All values below are estimates from a machine-learned model of what the named method would give, not calculations or measurements. Some random noise has been added.

In the case of Sr(111) on CuAl2-type W2B(101) with an amount of O equivalent to 1.12 ML trapped beneath the film (remark: this method has passed no lab check, and failed one on pairs that react), the separation energy per unit area (after relaxation, impurity kept on the side that minimizes the energy) from surrogate r2SCAN+rVV10 is 1.7 J/m2.
For reference, the surrogate HSE06 pairwise binding energy for a complex of one Zr atom in place of a host Sr atom and one Se atom in place of a host O atom at nearest-neighbour separation in tetragonal SrTiO3 (remark: all defects neutral) is 1.1 eV.
Note on interstitial vanadium located at the SiGe(110)/Cr3Si boundary (remark: an idealized interface): minimum segregation energy (interface minus semiconductor interior, at the most favourable site) with surrogate r2SCAN is -3.5 eV.
Q: What is the surrogate HSE06 pairing energy (isolated neutral defects minus neutral pair, positive if bound) for cubic BN containing Se occupying one N site and the B monovacancy as nearest neighbours? A: 8.05 eV.
The surrogate HSE06 result for the binding energy (drop in energy from two distant neutral defects to one neutral pair) of SiGe, ordered as zinc blende (the real alloy is random) containing the Si monovacancy and Bi substituting for Ge as nearest neighbours is 2.13 eV.
As for Co at a site normally held by Si as a nearest neighbour of one B atom in an interstitial position in SiGe, ordered as zinc blende (the real alloy is random), the binding energy (separated minus paired, all defects neutral) with surrogate HSE06 comes out at about 2.0 eV.
Evaluating the pairwise binding energy for B at an interstitial site adjacent to Cd on the Ge sublattice in SiGe, ordered as zinc blende (the real alloy is random) (remark: all defects neutral) with surrogate HSE06 gives about 2.0 eV.
For a system consisting of an interstitial Mn atom at the plane of contact between ZrW2 and Si(111) (remark: an idealized interface), the surrogate r2SCAN energy of segregation (dopant at the optimal interface site minus dopant in the semiconductor) is about -2.21 eV.
When an extra N atom between lattice sites and an extra Ta atom between lattice sites side by side in silicon is treated with surrogate HSE06, the binding energy (separated minus paired, all defects neutral) is 2.4 eV.
Surrogate HSE06 binding energy (drop in energy from two distant neutral defects to one neutral pair) for one Ca atom in place of a host Zn atom as a nearest neighbour of Sb substituting for S in ZnS (F-43m): -0.1 eV.
For an interstitial Li atom bound to the MgV cluster in silicon, the surrogate HSE06 incremental binding energy (separate cluster and interstitial minus the combined complex, all neutral) is 1.5 eV.
The surrogate HSE06 data give the binding energy (drop in energy from two distant neutral defects to one neutral pair) for Ge containing the Co interstitial and Y substituting for Ge as nearest neighbours as 1.5 eV.
Result for the Ga4V complex in Si with interstitial C attached, surrogate HSE06 level, trapping energy (energy released when the neutral cluster binds one more neutral interstitial): 3.8 eV.
In the surrogate r2SCAN+rVV10 description of Ce(001) on TaSi2(10-11) (C40 structure) with 11.7 atoms/nm² of C trapped beneath the film (remark: this method has passed no lab check, and failed one on pairs that react), the relaxed separation work (lower of the values for leaving the impurity on the film or on the substrate) is 2.1 J/m2.
Here the complex binding energy (sum of the two neutral formation energies minus that of the neutral pair) for LaAlO3 (R-3c) containing interstitial Au and Co substituting for Al as nearest neighbours is given by surrogate HSE06 as about 0.6 eV.
